Surrogate-model predictions

LaPd3(100) on top of Na3As(0001) was studied in ML-estimated r²SCAN+rVV10 (remark: this method failed a lab check: work of separation), where its work of separation (WoS) equals 1.43 J m⁻². Within ML-estimated r²SCAN+rVV10, CdCl2(0001) on top of GeSb2Te4(0001) is found to have a work of separation (WoS) of 0.2 J m⁻². Within ML-estimated r²SCAN+rVV10, TbZn(110) on top of rhombohedral Al2O3(01-12) (remark: this method failed a lab check: work of separation) is found to have a work of separation (WoS) of 1.65 J m⁻². P63/mmc InGaO3(10-12) on F-43m GaN(110) was studied in ML-estimated r²SCAN+rVV10, where its work of separation (WoS) equals 2.39 J m⁻². Within ML-estimated r²SCAN+rVV10, I4/mcm TiSb2(101) on P21/c LaTaO4(100) (remark: this method failed a lab check: work of separation) is found to have a work of separation (WoS) of 0.93 J m⁻². Ir3Ge7(100) on top of YNiBi(100) was studied in ML-estimated r²SCAN+rVV10 (remark: this method failed a lab check: work of separation), where its work of separation (WoS) equals 2.1 J m⁻². Within ML-estimated r²SCAN+rVV10, Ni3Ge(100) on top of Co2Si(001) is found to have a work of separation (WoS) of 4.5 J m⁻². Within ML-estimated r²SCAN+rVV10, Ta2Ni(101) on top of CuAl(001) is found to have a work of separation (WoS) of 4.41 J m⁻². Within ML-estimated r²SCAN+rVV10, Ni3Ge(100) on top of ScNbO4(110) (remark: this method failed a lab check: work of separation) is found to have a work of separation (WoS) of 1.58 J m⁻². Within ML-estimated r²SCAN+rVV10, Sn(100) on MoC(10−11) (tungsten carbide structure) (remark: this method has passed no lab check, and failed one on pairs that react) is found to have an interfacial cleavage energy of 2.47 J m⁻². Within ML-estimated r²SCAN+rVV10, AlP(110) on top of Cu2ZnGeS4(110) is found to have a work of separation (WoS) of 1.01 J m⁻². Pa(110) on top of Cu2ZnGeSe4(101) was studied in ML-estimated r²SCAN+rVV10 (remark: this method failed a lab check: work of separation), where its work of separation (WoS) equals 3.15 J m⁻². Within ML-estimated r²SCAN+rVV10, FeAl3Si2(100) on top of RuAs2(101) (remark: this method failed a lab check: work of separation) is found to have a work of separation (WoS) of 2.36 J m⁻². P63/mmc Mg(0001) on R-3m Sr3V2O8(0001) was studied in ML-estimated r²SCAN+rVV10 (remark: this method failed a lab check: work of separation), where its work of separation (WoS) equals 0.49 J m⁻². Ti3Al(0001) on top of NaCl(110) was studied in ML-estimated r²SCAN+rVV10 (remark: this method failed a lab check: work of separation), where its work of separation (WoS) equals 0.77 J m⁻². Bi3Se4(0001) on top of MoN(11-20) was studied in ML-estimated r²SCAN+rVV10, where its work of separation (WoS) equals 2.03 J m⁻². Bi2O2Se(101) on top of PbTi3O7(101) was studied in ML-estimated r²SCAN+rVV10, where its work of separation (WoS) equals 0.66 J m⁻². Within ML-estimated r²SCAN+rVV10, Hf3AlN(001) on top of NbB(010) is found to have a work of separation (WoS) of 4.37 J m⁻². Cmcm Nb2B3(111) on Fm-3m LaBi(100) was studied in ML-estimated r²SCAN+rVV10, where its work of separation (WoS) equals 1.59 J m⁻². Mo(100) on top of Ru2B3(10-10) was studied in ML-estimated r²SCAN+rVV10, where its work of separation (WoS) equals 5.2 J m⁻². Within ML-estimated r²SCAN+rVV10, ScB12(111) on top of TiW(111) [bcc (111)] is found to have a work of separation (WoS) of 5.66 J m⁻². InP(111)B on top of hexagonal CdS(0001)B was studied in ML-estimated r²SCAN+rVV10, where its work of separation (WoS) equals 1.07 J m⁻². NiSb(0001) on top of α-W(111) was studied in ML-estimated r²SCAN+rVV10, where its work of separation (WoS) equals 4.26 J m⁻². Pa(101) on top of SrNb4O6(001) was studied in ML-estimated r²SCAN+rVV10, where its work of separation (WoS) equals 2.5 J m⁻². La(001) on top of MoB2(10−14) was studied in ML-estimated r²SCAN+rVV10 (remark: this method has passed no lab check, and failed one on pairs that react), where its interfacial cleavage energy equals 2.79 J m⁻². Pd(001) on ReB2(10−10) (rhenium diboride structure) was studied in ML-estimated r²SCAN+rVV10 (remark: this method has passed no lab check, and failed one on pairs that react), where its interfacial cleavage energy equals 4.78 J m⁻². I41md TaP(001) on P63/mmc C(0001) was studied in ML-estimated r²SCAN+rVV10, where its work of separation (WoS) equals 1.7 J m⁻². Fm-3m LaMg3(100) on Pm-3m SrTl(100) was studied in ML-estimated r²SCAN+rVV10, where its work of separation (WoS) equals 1.81 J m⁻². Pm-3m TmIn3(100) on Fm-3m HfO2(111) was studied in ML-estimated r²SCAN+rVV10 (remark: this method failed a lab check: work of separation), where its work of separation (WoS) equals 1.16 J m⁻². P-6m2 WC(11-20) on Fm-3m Pd(110) was studied in ML-estimated r²SCAN+rVV10, where its work of separation (WoS) equals 4.68 J m⁻². Within ML-estimated r²SCAN+rVV10, Ag(100) on top of Sb2Se3(100) (remark: this method failed a lab check: work of separation) is found to have a work of separation (WoS) of 0.68 J m⁻². P63/mmc Nb2AlC(0001) on Fm-3m ZrN(100) was studied in ML-estimated r²SCAN+rVV10, where its work of separation (WoS) equals 2.68 J m⁻².